Estimated by a model fitted to DFT

With estimated r2SCAN+rVV10, we obtain for a Zr3AlN (001)/Bi (0001) junction a work of separation per unit area of 1.59 J/m^2.
With estimated r2SCAN+rVV10, we obtain for R-3m HgIn(10-14) on P63/mmc NiAs(10-11) a work of separation per unit area of 1.93 J/m^2.
With estimated r2SCAN+rVV10, we obtain for an YAg (110)/Pd5B2 (100) junction a work of separation per unit area of 3.61 J/m^2.
Calculations on a CoAl (111)/YOF (0001) junction with estimated r2SCAN+rVV10 (remark: this method failed a lab check: work of separation) yield a work of separation per unit area of 1.18 J/m^2.
Calculations on Fm-3m Ag(111) on Pm-3m LuPd(100) with estimated r2SCAN+rVV10 yield a work of separation per unit area of 2.65 J/m^2.
With estimated r2SCAN+rVV10, we obtain for a TaSe3 (10-1)/BaSiF6 (11-20) junction (remark: this method failed a lab check: work of separation) a work of separation per unit area of 0.18 J/m^2.
Calculations on a V3B2 (110)/LuMg (111) junction with estimated r2SCAN+rVV10 yield a work of separation per unit area of 3.35 J/m^2.
Calculations on Pm-3m NbRh3(110) on Pm-3m HoTl(110) with estimated r2SCAN+rVV10 yield a work of separation per unit area of 4.18 J/m^2.
With estimated r2SCAN+rVV10, we obtain for a HfB2 (0001)/Ge4As2Te7 (0001) junction (remark: this method failed a lab check: work of separation) a work of separation per unit area of 2.28 J/m^2.
With estimated r2SCAN+rVV10, we obtain for an Ir2Si (010)/ScAs (100) junction a work of separation per unit area of 2.27 J/m^2.
Calculations on a Ru5Si3 (110)/NbAu2 (10-10) junction with estimated r2SCAN+rVV10 yield a work of separation per unit area of 4.97 J/m^2.
Calculations on a LaCuO3 (01-12)/Cu3VS4 (110) junction with estimated r2SCAN+rVV10 (remark: this method failed a lab check: work of separation) yield a work of separation per unit area of 1.1 J/m^2.
Calculations on a SrAgP (10-10)/Ba3In2O6 (001) junction with estimated r2SCAN+rVV10 yield a work of separation per unit area of 0.82 J/m^2.
Calculations on Ta (110)/scheelite-structured BaWO4 (101) with estimated r2SCAN+rVV10 (remark: this method failed a lab check: a work of adhesion's change between two substrates) yield an interface separation energy of 0.87 J/m^2.
With estimated r2SCAN+rVV10, we obtain for a PtCoO2 (01-12)/ZnTe (110) junction (remark: this method failed a lab check: work of separation) a work of separation per unit area of 1.03 J/m^2.
With estimated r2SCAN+rVV10, we obtain for a MgSe (100)/SnF3 (100) junction a work of separation per unit area of 0.53 J/m^2.
With estimated r2SCAN+rVV10, we obtain for Ti (0001)/monoclinic tungsten trioxide-structured WO3 (010) (remark: this method failed a lab check: a work of adhesion's change between two substrates) an interface separation energy of 3.9 J/m^2.
Calculations on a Pb (111)/InN (0001)A junction with estimated r2SCAN+rVV10 (remark: this method failed a lab check: work of separation) yield a work of separation per unit area of 1.73 J/m^2.
Calculations on I-42m V3S(110) on Fm-3m BaS(100) with estimated r2SCAN+rVV10 (remark: this method failed a lab check: work of separation) yield a work of separation per unit area of 0.98 J/m^2.
With estimated r2SCAN+rVV10, we obtain for a MgAg (110)/Ta2C (10-10) junction a work of separation per unit area of 3.04 J/m^2.
With estimated r2SCAN+rVV10, we obtain for a RuO2 (110)/ZnO (0001)A junction (remark: this method failed a lab check: work of separation) a work of separation per unit area of 1.85 J/m^2.
With estimated r2SCAN+rVV10, we obtain for R-3m MoB2(10-14) on P21/m ZrTe3(10-1) a work of separation per unit area of 1.37 J/m^2.
Calculations on Pt (001)/rock salt-structured SrO (110) with estimated r2SCAN+rVV10 (remark: this method failed a lab check: a work of adhesion's change between two substrates) yield an interface separation energy of 1.71 J/m^2.
With estimated r2SCAN+rVV10, we obtain for R-3m CdCN2(01-12) on Pnma Sr3GeO(100) a work of separation per unit area of 1.04 J/m^2.
With estimated r2SCAN+rVV10, we obtain for Fd-3m YPt2(100) on P21/m ZrSe3(001) (remark: this method failed a lab check: work of separation) a work of separation per unit area of 1.49 J/m^2.
Calculations on a HfB2 (10-11)/SrSnO3 (010) junction with estimated r2SCAN+rVV10 (remark: this method failed a lab check: work of separation) yield a work of separation per unit area of 2.67 J/m^2.
Calculations on a CoSi2 (111)/TaNi2 (001) junction with estimated r2SCAN+rVV10 yield a work of separation per unit area of 4.64 J/m^2.
With estimated r2SCAN+rVV10, we obtain for C2/m BiSe2(10-1) on P63/m PrBr3(10-10) a work of separation per unit area of 0.29 J/m^2.
With estimated r2SCAN+rVV10, we obtain for an Ag (100)/MnO2 (100) junction (remark: this method failed a lab check: work of separation) a work of separation per unit area of 1.36 J/m^2.
With estimated r2SCAN+rVV10, we obtain for an YCu5 (10-10)/ZrH2 (101) junction a work of separation per unit area of 2.25 J/m^2.
Calculations on Fm-3m Cu(100) on I4/mmm Pt2Si(112) with estimated r2SCAN+rVV10 yield a work of separation per unit area of 3.18 J/m^2.
Calculations on Rh(111) on TiSi(001) (FeB structure) with estimated r2SCAN+rVV10 (remark: this method has passed no lab check, and failed one on pairs that react) yield an interface separation energy of 4.47 J/m^2.